To the reader: each result here is what a machine-learned model estimates the named functional would give, not a calculation or measurement. Some random noise has been added.

What does ML-estimated r2SCAN+rVV10 give for the work of separation after relaxation of the Cr(110)-on-Fe2P-structured Pd2Si(11-21) interface carrying a sheet density of 8.5e14 B atoms per cm² (remark: this method has passed no lab check, and failed one on pairs that react)? about 3.01 J m-2.
Property: bulk-to-interface transfer energy (dopant energy at the best interface site minus that in the semiconductor); system: one P atom in place of a host Si atom at the buried interface of RuO2-covered Si(110) (remark: an idealized interface); ML-estimated DFT-r2SCAN value: about -0.54 eV.
For the Ag(111)-on-Ti-terminated Mn5Si3-structured Ti5Si3(0001) interface carrying 3/4 ML of Cl (remark: not checked against measurements), ML-estimated DFT-r2SCAN gives the relaxed separation work as about 0.3 J m-2.
For the complex binding energy (neutral pair from neutral constituents, isolated defects minus complex) for the complex formed by a Mn atom occupying a Si lattice site and a Cu interstitial defect in zinc-blende Si0.5Ge0.5 (an ordered alloy), the ML-estimated DFT-HSE06 value is 1.90 eV.
Checked the ML-estimated r2SCAN+rVV10 relaxed separation work (lower of the values for leaving the impurity on the film or on the substrate) for Ti(0001) on rhombohedral trifluoride-structured AlF3(10-10) with Cl at an areal density of 13.3 nm^-2 between them (remark: this method failed a lab check: a work of adhesion's change between two substrates) and got 0.4 J m-2.
The segregation energy (final minus initial energy as the dopant leaves the semiconductor interior for the best interface site) obtained with ML-estimated DFT-r2SCAN for the HfIr3 (relaxed from COD 1522740)/Si(001) interface with Mn at an interstitial site (remark: an idealized interface) is -3.47 eV.
Evaluating the segregation energy (minimum dopant energy over interface sites minus its energy within the semiconductor) for Mg occupying one Si site at the plane of contact between Ba and Si(001) (remark: an idealized interface) with ML-estimated DFT-r2SCAN gives -2.0 eV.
Question: For a Cl_{C}-Al_{C} pair in C (No. 227), what is the pairing energy (neutral pair from neutral constituents, isolated defects minus complex) in ML-estimated DFT-HSE06? Answer: about 6.07 eV.
ML-estimated DFT-r2SCAN puts the segregation energy (dopant energy at the best interface site minus that inside the semiconductor) for interstitial N at the buried interface of Sb-covered SiGe(110) (remark: an idealized interface) at about -0.65 eV.
The entry for the Tl(0001)/Ti-terminated 211 MAX-structured Ti2AlC(0001) junction incorporating C at 0.57 monolayer coverage (remark: this method has passed no lab check, and failed one on pairs that react) records the ML-estimated r2SCAN+rVV10 work of separation (relaxed separated slabs minus the joined interface, per unit area, with the impurity on its preferred side) as 1.7 J m-2.
Going by ML-estimated DFT-HSE06, the binding energy (positive if they attract) (between neutral defects) for the complex formed by a silver-for-copper substitution and a missing oxygen atom in cuprite cuprous oxide should be about 1.28 eV.
In the ML-estimated DFT-HSE06 description of the defect in diamond-cubic germanium (Fd-3m) made by adding the Ni_i defect to the B2V cluster (remark: all defects neutral), the binding energy of the added interstitial is 3.0 eV.
Turning to the In(101)/ruthenium diboride-structured RuB2(210) interface with C at a coverage of 3/4 ML (remark: this method has passed no lab check, and failed one on pairs that react), the ML-estimated r2SCAN+rVV10 relaxed separation energy per unit area amounts to 1.4 J m-2.
The short answer is that the ML-estimated DFT-r2SCAN segregation energy per atom (most stable interface position minus a position inside the semiconductor) for an interstitial Fe atom at an interface site in the PtSn2 (relaxed from COD 1539835)/Si(001) stack (remark: an idealized interface) is about -1.5 eV.
